Surrogate-model predictions

estimated HSE06 hybrid DFT predicts that the arsenic–hydrogen complex (As_O–Hᵢ) in sapphire (alumina) has a pair binding energy (E_F at the VBM, energy released on pairing) of -1.37 eV. ML-r2SCAN meta-GGA predicts that As migration by the interstitial mechanism in GeO2 (space group P42/mnm) (rutile, charge +5) has a migration barrier of 1.34 eV. ML-estimated r2SCAN meta-GGA gives diffusion of the N_Si-V_Si complex in cubic silicon (space group #227) (diamond-cubic, charge state -2) a migration barrier of 2.29 eV. ML-predicted HSE06 hybrid DFT gives the gallium–silicon complex (Ga_O–Si_Zr) in monoclinic zirconia (space group #14) a pair binding energy (Ga_O[+1] + Si_Zr[0] -> (Ga_O–Si_Zr)[+1], energy released on pairing) of 2.36 eV. estimated HSE06 hybrid DFT predicts that the yttrium–chromium complex (Y_Hf–Crᵢ) in ferroelectric orthorhombic hafnium oxide has a pair binding energy (Y_Hf[−1] + Crᵢ[−2] -> (Y_Hf–Crᵢ)[−3], energy released on pairing) of 0 eV. surrogate HSE06 hybrid DFT gives the hafnium–nitrogen complex (Hf_Be–N_O) in alpha-beryllium oxide a pair binding energy (E_F at midgap, energy released on pairing) of 2.42 eV. ML-predicted HSE06 hybrid DFT gives B on Zn's site next to N on O's site in InGaZnO4 (space group P2/m) (an ordered alloy) (remark: shallow levels aren't counted) a (+4/+3) level relative to the valence band maximum of 0.84 eV. surrogate HSE06 hybrid DFT predicts that diffusion of the O_Si-V_Si complex in cubic silicon carbide (space group #216) (3C, charge state -2) has a migration barrier of 5.13 eV. ML-r2SCAN meta-GGA gives diffusion of the Cl_Ti-V_Ti complex in cubic titanium nitride (space group #225) (rock-salt) a migration barrier of 3.77 eV. estimated r2SCAN meta-GGA predicts that diffusion of the Ag_Zr-V_Zr complex in cubic zirconium nitride (space group #225) (rock-salt) has a migration barrier of 3.31 eV. surrogate HSE06 hybrid DFT predicts that Sr on Zn's site next to Sr on Zn's site in wurtzite ZnO (space group P63mc) has a pair binding energy (Sr_Zn[0] + Sr_Zn[0] -> (Sr_Zn–Sr_Zn)[0], energy released on pairing) of -0.1 eV. surrogate r2SCAN meta-GGA gives hafnium interstitial migration in tetragonal InGaAs₂ (space group #115) (ordered zinc-blende, charge state +2) a migration barrier of 1.16 eV.